Formula	Functional	Density [g/cm³]
a-Si24Se7S69	an ML model of a learned potential	1.9
a-Ge38Si5Te13Se44	an ML model of a learned potential	4.6